Crystal & Space group & Theory & Result \\
\hline
Al$_2$GaLaO$_6$ & No. 1 & ML-HSE06 & electronic dielectric constant 3.6 \\
Ba$_3$Fe$_2$H$_{14}$C$_{16}$O$_7$ & No. 70 & ML-r²SCAN+U and HSE06 & electronic dielectric constant 3.2 \\
Nb$_2$O$_6$Ra & No. 162 & ML-HSE06 & electronic dielectric constant 3.7 \\
Ba$_2$HfS$_4$ & No. 139 & ML-r²SCANh & electronic dielectric constant 5.8 \\
K$_9$Li$_2$Na$_6$Si$_{17}$ & No. 14 & ML-r2SCAN & electronic contribution to the dielectric constant from r2SCAN 6.4 \\
Ba$_2$BiO$_6$Sm & No. 14 & ML-r2SCAN & electronic contribution to the dielectric constant from r2SCAN 4.5 \\
Ca2N2I & C2/c & ML-HSE06 & electronic dielectric constant 6.1 \\
CdB4S7 & R3c & ML-r2SCAN & electronic contribution to the dielectric constant from r2SCAN 6.1 \\
LuNp2Tl3O12 & P21/c & ML-r²SCAN and HSE06 & electronic dielectric constant 4.5 \\
SiPo2S6 & Aea2 & ML-HSE06 & electronic dielectric constant 7.9 \\
Bi$_2$Mo$_2$O$_9$ & No. 1 & ML-HSE06 & electronic dielectric constant 5.1 \\
Ba$_5$O$_{13}$P$_3$ & No. 176 & ML-HSE06 & electronic dielectric constant 2.8 \\
FK$_5$Nd$_4$O$_{16}$Si$_4$ & No. 82 & ML-r2SCAN & electronic dielectric constant 3.1 \\
La$_2$Mg$_{12}$N$_7$P$_3$ & No. 139 & ML-HSE06 & electronic dielectric constant 6.8 \\
Al$_2$HgO$_6$Si & No. 14 & ML-r²SCAN and HSE06 & electronic dielectric constant 3.3 \\
Tl3GaBi2O9 & I4/m & ML-r²SCAN+U and PBEsol+U & electronic dielectric constant 7.9 \\
BGaSe$_3$ & No. 9 & ML-HSE06 & electronic dielectric constant 6.8 \\
AcBiLi$_4$Rh$_2$S$_8$ & No. 2 & ML-r2SCAN & electronic contribution to the dielectric constant from r2SCAN 9 \\
AlBiS$_5$Sr$_2$ & No. 2 & ML-HSE06 & electronic dielectric constant 5.6 \\
AlFeKMg$_2$O$_{12}$Si$_3$ & No. 1 & ML-HSE06 & electronic dielectric constant 2.9 \\
Be$_4$MoN$_4$ & No. 186 & ML-r²SCAN and HSE06 & electronic dielectric constant 6.9 \\
OSr$_2$Te & No. 129 & ML-HSE06 & electronic dielectric constant 4.7 \\
O$_6$Rh$_2$SrTh & No. 31 & ML-HSE06 & electronic dielectric constant 6.5 \\
La$_4$Te$_9$Y$_2$ & No. 21 & ML-HSE06 & electronic dielectric constant 9 \\